Crystal; Space group; System; Method; Remark; Result
monoclinic CdBe2Se3; Cc, no. 9; Se–Be antisite pair, charge: 0; ML-r²SCAN+rVV10; -; energy to exchange two nearby atoms 5.21 eV
Bi0.75Nb0.16Al0.09O1.66 glass; -; -; ML-r²SCAN+rVV10; a learned potential made the glass; formation energy -1.80 eV/atom
Rb3Na6YBr12; C2/c; -; ML-r²SCAN+rVV10; -; hole mass 5.9 m_e
triclinic C10H16N6S; P-1, no. 2; -; ML-HSE; -; estimated band gap 3.84 eV
triclinic Y10Te2H10Se5S3; P1, no. 1; -; ML-r²SCAN; -; mean electron effective mass 0.90 m_e
hexagonal Co3SnGe2; P6/mmm, no. 191; -; ML-r²SCAN; -; estimated band gap 0.00 eV
Ge0.54Sb0.16Te0.3 glass; -; -; ML-r²SCAN+rVV10; a learned potential made the glass; density 5.56 g/cm³
amorphous Co63B37 oxynitride with 34% N; -; -; ML-r²SCAN+rVV10; a learned potential made the glass; density 4.16 g/cm³
monoclinic CrSi17N24; Pm, no. 6; Cr self-interstitial (Cr(i)); ML-DD-RSH-CAM; further charges may be stable; transition level above valence band (+1/0) 2.86 eV
HZO(110) [P-1] [baddeleyite (110)] with a cadmium selenide (11-20) [P6_3mc] overlayer; -; -; ML-r²SCAN+rVV10 with HSE06 band edges; -; valence offset (film less substrate) 1.70 eV
Y0.57Zr0.28Si0.08Hf0.07O1.715 glass; -; -; ML-r²SCAN with HSE06's shift; "a learned potential made the glass; this method failed a lab check"; estimated Tauc gap 5.38 eV
tetragonal Zr2CaMg3; P4/mmm, no. 123; -; ML-r²SCAN; -; formation energy 0.01 eV/atom